ML-r2SCAN meta-GGA gives Ga3MgN [P-3m1] a plasma energy of 5.2 eV.
ML-r2SCAN meta-GGA gives MgPtAl3 [Pnma] a plasma energy of 4.6 eV.
ML-r2SCAN meta-GGA gives Hf6PtSn2 [P-62m] a plasma energy of 3.8 eV.
ML-r2SCAN meta-GGA gives Sc5RhPd2 [Pbam] a plasma energy of 2.4 eV.
ML-r2SCAN meta-GGA predicts that Sc3Ru2Al [P4/mmm] has a plasma energy of 4.9 eV.
ML-r2SCAN meta-GGA gives MnTc2Pt8 [C2/m] a plasma energy of 2.7 eV.
ML-r2SCAN meta-GGA predicts that Ba2La4Si6Ni2Au [C2/m] has a plasma energy of 1.9 eV.
ML-r2SCAN meta-GGA predicts that Mo2Ga4Ni3 [C2/m] has a plasma energy of 3.1 eV.
ML-r²SCAN+rVV10 gives Ra5Ce10Se6S9 [Pm] a plasma energy of 1.4 eV.
ML-r2SCAN meta-GGA predicts that Sc2TiIn [P2/c] has a plasma energy of 1.5 eV.
ML-r²SCAN+rVV10 predicts that ordered Ta0.8Nb0.2Se2 [R3m] has a plasma energy of 1.7 eV.
ML-r²SCAN+rVV10 gives CaIn6Bi2 [P1] a plasma energy of 4.1 eV.